Predictions of a model fitted to DFT for real and hypothetical materials:

Q: What does ML-r²SCAN+rVV10 give for RbNaThBr6 (P-31c)?
A: The formation enthalpy is -1.9 eV atom⁻¹.